Machine-learning estimates.

We ran ML-DFT-r2SCAN on a neutral missing nitrogen atom ($\mathrm{V_{N}}$) in Co$_{15}$Au$_{5}$N$_{4}$ (P$\bar{3}$m1) (N-rich limit) and found that its formation energy E$_{f}$ is 0.7 eV.

When a neutral missing zinc atom ($\mathrm{Va_{Zn}}$) in V$_{5}$Zn$_{2}$Ge$_{3}$ (R$\bar{3}$m) (Zn-rich limit) is calculated with ML-DFT-r2SCAN, the formation energy E$_{f}$ is 1.3 eV.